Formula & Space group & Case & Functional & Phonon frequency below which 90% of the heat is carried [cm^-1] \\
\hline
Al2 P1 Sb1 & P-4m2 & evaluated at temperature T = 300 K & ML-r2SCAN+rVV10 & 123 \\
AlF3 (aluminium trifluoride) & R3m & evaluated at temperature T = 300 K & ML-r²SCAN & 354 \\
InAsO4 (indium orthoarsenate) & P3121 & evaluated at temperature T = 300 K & ML-r²SCAN & 124 \\
Ca1 Li4 O12 Se2 V2 & P-1 & evaluated at temperature T = 300 K & ML-r²SCAN & 193 \\